According to ML-r2SCAN+rVV10, monoclinic Ca2HfF8 (C2/m) has a predicted least direct gap with spin-orbit coupling of 7.46 eV. According to ML-r2SCAN+rVV10, triclinic ZnZrLa3Cs3Se9 (P1) has a predicted least direct gap with spin-orbit coupling of 1.92 eV. At the ML-hybrid DFT (HSE06) level, monoclinic Li2PbO3 (lithium metaplumbate) (C2/c) shows a predicted least direct gap with spin-orbit coupling of 2.85 eV. At the ML-r2SCAN+rVV10 level, Ag2SrSnCl6 (R3) shows a predicted least direct gap with spin-orbit coupling of 3.28 eV. According to ML-r2SCAN+rVV10, tetragonal Ba2IBrF2 (P4mm) has a predicted least direct gap with spin-orbit coupling of 4.62 eV. At the ML-DFT (r2SCAN) level, orthorhombic Ga4PbCaO8 (Imm2) shows a predicted least direct gap with spin-orbit coupling of 3.65 eV. According to ML-hybrid DFT (HSE06), SnGe3Se4 (Pmn21) has a predicted least direct gap with spin-orbit coupling of 1.31 eV. According to ML-r2SCAN+rVV10, orthorhombic Bi2VSe2Br5 (Pnma) has a predicted least direct gap with spin-orbit coupling of 0.81 eV. At the ML-r2SCAN+rVV10 level, rhombohedral TlNa3Se3 (R-3) shows a predicted least direct gap with spin-orbit coupling of 1.23 eV. At the ML-hybrid DFT (HSE06) level, K2CeCu2Se4 (Cmmm) shows a predicted least direct gap with spin-orbit coupling of 1.08 eV. At the ML-hybrid DFT (HSE06) level, monoclinic BaGa2O4 (barium gallate) (P2_1/m) shows a predicted least direct gap with spin-orbit coupling of 4.97 eV. At the ML-DFT (r2SCAN) level, orthorhombic ThClF3 (Pnma) shows a predicted least direct gap with spin-orbit coupling of 5.03 eV. According to ML-hybrid DFT (HSE06), cubic Ni3Zr3Sb4 (I-43d) has a predicted least direct gap with spin-orbit coupling of 0.88 eV. According to ML-r2SCAN+rVV10, monoclinic ScNa3Sb2Se6 (C2/m) has a predicted least direct gap with spin-orbit coupling of 1.58 eV. At the ML-DFT (r2SCAN) level, Y2Cu2O2TeSe (P4mm) shows a predicted least direct gap with spin-orbit coupling of 1.40 eV. According to ML-hybrid DFT (HSE06), cubic AlNa3P3O9N (P2_13) has a predicted least direct gap with spin-orbit coupling of 6.92 eV. At the ML-hybrid DFT (HSE06) level, orthorhombic PbCs2I5Cl (Pbcn) shows a predicted least direct gap with spin-orbit coupling of 0.73 eV. According to ML-hybrid DFT (HSE06), rhombohedral IrBi2AgSe6 (R3) has a predicted least direct gap with spin-orbit coupling of 0.70 eV. According to ML-GW (G₀W₀@r2SCAN), tetragonal GaYSrO4 (I4mm) has a predicted least direct gap with spin-orbit coupling of 6.21 eV. According to ML-DFT (r2SCAN), rhombohedral U3CaBa2N8 (R3m) has a predicted least direct gap with spin-orbit coupling of 1.24 eV. At the ML-DFT (r2SCAN) level, K2Sn2S3 (I213) shows a predicted least direct gap with spin-orbit coupling of 1.36 eV. At the ML-hybrid DFT (HSE06) level, Rb2Y2SnPbBr12 (P-1) shows a predicted least direct gap with spin-orbit coupling of 3.81 eV. According to ML-DFT (r2SCAN), monoclinic NpK5S6 (C2/m) has a predicted least direct gap with spin-orbit coupling of 0.62 eV. At the ML-r2SCAN+rVV10 level, monoclinic Re3CsS4Br2 (P2_1/c) shows a predicted least direct gap with spin-orbit coupling of 1.97 eV. At the ML-GW (G₀W₀@r2SCAN) level, cubic SnHfCaSrO6 (F-43m) shows a predicted least direct gap with spin-orbit coupling of 6.48 eV. According to ML-DFT (r2SCAN), monoclinic InBi2Na3Te6 (C2/m) has a predicted least direct gap with spin-orbit coupling of 0.99 eV. At the ML-GW (G₀W₀@r2SCAN) level, orthorhombic Ca2MgS3 (Imm2) shows a predicted least direct gap with spin-orbit coupling of 4.86 eV. At the ML-hybrid DFT (HSE06) level, tetragonal Li6NI2Br (I4/m) shows a predicted least direct gap with spin-orbit coupling of 3.69 eV. At the ML-hybrid DFT (HSE06) level, rhombohedral Sr3TeO6 (tristrontium tellurate) (R-3) shows a predicted least direct gap with spin-orbit coupling of 5.02 eV. According to ML-hybrid DFT (HSE06), monoclinic BiAg3In6Sb2S9 (Cc) has a predicted least direct gap with spin-orbit coupling of 1.06 eV. According to ML-hybrid DFT (HSE06), trigonal CaYKBr6 (P-31c) has a predicted least direct gap with spin-orbit coupling of 5.65 eV. According to ML-hybrid DFT (HSE06), tetragonal SnAl3MgN5 (I-4) has a predicted least direct gap with spin-orbit coupling of 3.61 eV.